Surrogate-model predictions for possibly hypothetical materials (not calculations).

[ML-r²SCAN+rVV10 shifted to the HSE06 gap] Pb6Re7MnO20F28 (space group Cmc2_1): long-wavelength limit of the optical refractive index n∞ = 1.9
[ML-r²SCAN] BaMg2Te2Al2 (space group P-6m2): cell volume per atom = 30 A^3/atom
[ML-r²SCAN] gadolinium iron oxide Gd2FeO4 (space group Pnnm), (001) surface plane: mean of the two principal surface stresses (tension positive) = 0.4 N/m
[ML-r²SCAN+rVV10] Ta2CaSr3K6Se12 (space group C2/m): valence-band separation Ev1 − Ev2 = 0.01 eV
[ML-r²SCAN+U shifted to the HSE06 gap] thallium cobalt fluoride Tl2CoF4 (space group Pbam): birefringence value (Δn) at λ = 589 nm = 0.05
[ML-r²SCAN] scandium cobalt boride Sc3Co7B2 (space group P6_3/mmc): bulk resistivity times mean free path along the axis where the product is largest = 38 ×10⁻¹⁶ Ω m²
[ML-r²SCAN+rVV10] cesium manganese selenide Cs2MnSe2 (space group Ibam), (110) surface plane: predicted surface band gap = 2.1 eV
[ML-r²SCAN] intermetallic YPd3Al2 (space group P6/mmm): resistivity–mean free path product along the best axis = 6.4 ×10⁻¹⁶ Ω m²
[ML-r²SCAN] Bi2Hf4AsP (space group P-3m1): interband contribution to ε2 at 5 eV = 10
[ML-r²SCAN+rVV10] MnY2BGe (space group I-4): highest magnetic moment on any atom = 3.3 Bohr magnetons
[ML-r²SCAN+rVV10 shifted to the HSE06 gap] calcium yttrium telluride CaY2Te4 (space group I422): n(589 nm) = 3.4
[ML-r²SCAN0, of the electrons alone, at long wavelengths] rubidium gallium hydride RbGaH4 (space group P4_2/nmc): birefringence = 0.01
[ML-r²SCAN] BaIrAg2 (space group Cmcm): resistivity–mean free path product along the best axis = 16 ×10⁻¹⁶ Ω m²
[ML-r²SCAN] ZnCd3O4 (space group Cmmm): frequency of the strongest IR mode = 215 cm-1
[ML-r²SCAN + spin-orbit coupling] lithium thioindate (space group P3m1): spin-orbit-induced spin splitting in the valence band = 0.1 meV
[ML-r²SCAN+rVV10] Ir (111)/Ta-terminated Ta2N (10−11) (ε-Fe2N structure) interface (remark: this method failed a lab check): Young's contact angle = 19 °